BaGa2Te4    ML-estimated band gap    1.18 eV
SnSiTe4    ML-estimated band gap    0.75 eV
Sc1.29Fe0.71O3    ML-estimated band gap    2.42 eV
MoI4O    ML-estimated band gap    1.28 eV
NdRbAg2O3 (neodymium rubidium silver oxide) (Pnma)    ML-estimated band gap    2.68 eV
K2V2.7Cr0.3O8 (potassium vanadium chromium oxide)    ML-estimated band gap    1.86 eV
Cu2BeSiSe4    ML-estimated band gap    2.75 eV
Zn0.83Y0.17O (zinc yttrium oxide)    ML-estimated band gap    3.26 eV
GaAs0.34P0.66    ML-estimated band gap    2.18 eV
Dy4SnSe4O4    ML-estimated band gap    1.19 eV
Ba0.69Sr0.31O (barium strontium oxide)    ML-estimated band gap    4.44 eV
Y0.4Yb0.6PO4    ML-estimated band gap    4.20 eV